* monolayer PtTe2 on Ru(10-11): ML-r2SCAN+rVV10 work of separation without relaxation 2.10 J/m2
* GeW2O6 (space group Cc): ML-DFT (r2SCAN) ε(0) 25.3
* NbNi$_3$/InGaP$_2$(110) stack: ML-r2SCAN with HSE06 band edges (remark: this method failed a lab check) n-SBH 0.81 eV
* copper germanium selenide (010)/strontium metatantalate (100) junction: ML-r2SCAN+rVV10 with HSE06 band edges valence band discontinuity ΔE$_v$ (positive if higher in Cu$_2$GeSe$_3$) 4.13 eV
* Sn2BP (space group Pmm2): ML-DFT (r2SCAN) bulk modulus B$_0$ 76 GPa
* Cs$_2$NaC$_6$N$_9$ (space group P6$_3$/m): ML-DFT (r2SCAN) (remark: without LO-TO splitting) top zone-centre optical mode 2354 cm⁻¹
* In$_{0.5625}$Ga$_{0.4375}$As/In$_{0.1875}$Al$_{0.5625}$Ga$_{0.25}$As$_{0.375}$Sb$_{0.625}$ heterostructure, coherently strained to (001)-oriented In$_{0.75}$Al$_{0.25}$As: ML-HSE06 with spin–orbit coupling (remark: this method failed a lab check) conduction band discontinuity ΔE$_c$ (positive if higher in In$_{0.1875}$Al$_{0.5625}$Ga$_{0.25}$As$_{0.375}$Sb$_{0.625}$) 1.03 eV
* Mn$_2$HfS$_4$ (space group P4$_1$22), tantalum on the manganese site: an ML model of the study of a defect (r2SCAN+rVV10, against HSE06's band edges) (remark: further charges may be stable) E$_f$(defect) at E$_F$ = (E$_V$ + E$_C$)/2 for the most favorable chemical potentials 0.39 eV
* yttrium tungstate (space group Pba2), oxygen interstitial, growth conditions giving the lowest defect formation energy: ML-r2SCAN with HSE06 band edges (remark: further charges may be stable) defect formation energy E^f for a mid-gap Fermi level 2.29 eV
* 1L-HfS$_2$ supported on Ta$_2$Se: ML-r2SCAN+rVV10 work of separation without relaxation 0.38 J/m2
* a-Hf$_{0.81}$Ge$_{0.19}$O$_2$: ML-r2SCAN+rVV10 (remark: a learned potential made the glass) per-atom formation energy -3.34 eV per atom
* K4CoMo4O15 (space group P-1): ML-r2SCAN+U average electron effective mass 15.5 m₀